{"compound": "CaSnF4", "space_group": "P4/mmm", "method": "ML-r2SCAN", "electronic contribution to the dielectric constant": 2.93}
{"compound": "MnTaWO6", "space_group": "P42nm", "method": "ML-r2SCAN+U and HSE06", "electronic contribution to the dielectric constant": 5.58}
{"compound": "Zn2InTaN4", "space_group": "No. 31", "method": "ML-r2SCAN", "ε_elec from r2SCAN": 6.27}
{"compound": "K3CeU2Se6", "space_group": "No. 12", "method": "ML-r2SCAN", "ε_elec from r2SCAN": 7.04}
{"compound": "YIr3S6", "space_group": "No. 12", "method": "ML-HSE06, on the structure from r2SCAN", "high-frequency dielectric constant (HSE06)": 9.8}
{"compound": "AlSiAsO6", "space_group": "No. 102", "method": "ML-r2SCAN", "ε_elec from r2SCAN": 3.60}
{"compound": "Ba3As2P4O16", "space_group": "C2/c", "method": "ML-HSE06", "electronic contribution to the dielectric constant": 2.74}
{"compound": "DyMnSbO6", "space_group": "P-31c", "method": "ML-HSE06", "electronic contribution to the dielectric constant": 4.39}
{"compound": "SrLaZnNbO6", "space_group": "No. 1", "method": "ML-r2SCAN", "electronic contribution to the dielectric constant": 4.73}
{"compound": "NdReO5", "space_group": "No. 82", "method": "ML-PBE0", "electronic contribution to the dielectric constant": 3.05}
{"compound": "Ca2ZrTiTe2O12", "space_group": "No. 2", "method": "ML-r2SCAN", "electronic contribution to the dielectric constant": 3.86}
{"compound": "Na3La3AmCu3F23", "space_group": "No. 62", "method": "ML-HSE06", "electronic contribution to the dielectric constant": 2.62}